Surrogate-model predictions

tetragonal MnPt (110) deposited on cubic Cu (110)
functional: ML-predicted r2SCAN+rVV10
work of separation: 3.2 J/m²

cubic NbO (100) deposited on cubic PmPo (100)
functional: ML-predicted r2SCAN+rVV10
work of separation: 1.9 J/m²

I4/m Ga2Te5(100) on I222 Ag2BaSnS4(010)
functional: ML-predicted r2SCAN+rVV10
work of separation: 0.6 J/m²

monoclinic Sr2Ru3O10 (100) deposited on cubic Ta (110)
functional: ML-predicted r2SCAN+rVV10
work of separation: 4.1 J/m²

tetragonal Ir3Si (110) deposited on hexagonal NiSb (10-10)
functional: ML-predicted r2SCAN+rVV10
work of separation: 3.1 J/m²

hexagonal Ti (10-11) deposited on rhombohedral RbTbSe2 (10-11)
functional: ML-predicted r2SCAN+rVV10
remark: this method failed a lab check: work of separation
work of separation: 1.5 J/m²

P-3m1 Ni2In3(10-10) on Pnma Pt2Ge3(001)
functional: ML-predicted r2SCAN+rVV10
work of separation: 2.3 J/m²

monoclinic BiO2 (100) deposited on trigonal GeO2 (10-10)
functional: ML-predicted r2SCAN+rVV10
work of separation: 1.5 J/m²

cubic PrN (100) deposited on rhombohedral B6P (01-12)
functional: ML-predicted r2SCAN+rVV10
work of separation: 1.7 J/m²

tetragonal Bi2O2Se (112) deposited on tetragonal SrMoO4 (101)
functional: ML-predicted r2SCAN+rVV10
work of separation: 0.8 J/m²

Fm-3m Rh(111) on Cmc21 BaZnF4(110)
functional: ML-predicted r2SCAN+rVV10
remark: this method failed a lab check: work of separation
work of separation: 0.6 J/m²

orthorhombic Hf3AlN (010) deposited on cubic ThGe (100)
functional: ML-predicted r2SCAN+rVV10
work of separation: 2.8 J/m²

orthorhombic ZrGe (010) deposited on orthorhombic CuTe (001)
functional: ML-predicted r2SCAN+rVV10
work of separation: 1 J/m²

hexagonal ZrNi3 (10-11) deposited on tetragonal CaMoO4 (112)
functional: ML-predicted r2SCAN+rVV10
remark: this method failed a lab check: work of separation
work of separation: 1.7 J/m²

tetragonal Ni2B (211) deposited on rhombohedral RbDyO2 (10-11)
functional: ML-predicted r2SCAN+rVV10
remark: this method failed a lab check: work of separation
work of separation: 0.8 J/m²

tetragonal NbGa3 (101) deposited on TiO2 (101) [P42/mnm]
functional: ML-predicted r2SCAN+rVV10
remark: this method failed a lab check: work of separation
work of separation: 1.5 J/m²

cubic SnF3 (110) deposited on tetragonal BaTiO3 (210)
functional: ML-predicted r2SCAN+rVV10
work of separation: 1.2 J/m²

cubic CuAu3 (110) deposited on cubic TiIr3 (100)
functional: ML-predicted r2SCAN+rVV10
work of separation: 4.1 J/m²

hexagonal Zr (0001) deposited on orthorhombic NdRhO3 (100)
functional: ML-predicted r2SCAN+rVV10
remark: this method failed a lab check: work of separation
work of separation: 5.8 J/m²

rhombohedral Y2C (0001) deposited on hexagonal Co (0001)
functional: ML-predicted r2SCAN+rVV10
work of separation: 3.4 J/m²

R-3m Bi3Se4(0001) on P63mc CdS(11-20)
functional: ML-predicted r2SCAN+rVV10
remark: this method failed a lab check: work of separation
work of separation: 0.2 J/m²

monoclinic AlWO4 (20-1) deposited on orthorhombic Sr2In2O5 (100)
functional: ML-predicted r2SCAN+rVV10
work of separation: 1.5 J/m²

hexagonal SrCuAs (10-10) deposited on cubic SrTiO3 (100)
functional: ML-predicted r2SCAN+rVV10
work of separation: 0.8 J/m²

film of Ir (001) on N-terminated ε-TaN-structured TaN (11−21)
functional: ML-predicted r2SCAN+rVV10
remark: this method has passed no lab check, and failed one on pairs that react
work of separation: 4.1 J/m²